Estimates, from a fitted model

For each compound: ML-estimated band gap energy [electronvolts]; ML-estimated highest optical phonon frequency [cm⁻¹]; ML-estimated high-frequency permittivity
orthorhombic Cu1 K1 Li1 O4 (space group Pna21, #33): 1.6 890 3.5
ReH8C4N4B2: 3.5 3300 3.2
NaCe0.75Nd0.25S3: 2.0 420 5.3
Al1 P1 S1 Zn1: 2.9 450 6.3
Eu4 Ge1 O4 Se4: 1.3 480 7.1
Rb3B3H8S10: 4.1 2600 3.2
NiGa1.8Al0.2S4: 1.5 490 6.5
Br3 C1 Li5 N2 Sn1: 2.9 1400 3.5
CsPr0.9Gd0.1S2: 3.4 260 4.7
F1 O2 Sb1 Sr1: 3.5 690 3.5
KH0.1Cl0.9O3: 8.1 1200 2.3
Sm3AlO6: 5.6 720 3.8
NaSc3P2S10 (space group I41/a): 2.5 580 5.6
Nb2 Ni1 O12 Si2 Zr1: 3.4 1100 4.1
cubic TbNi0.8464Cu0.0736Sb (space group F-43m, #216): 0.24 190 15
MgY0.9Bi1.1O6: 2.5 700 4.3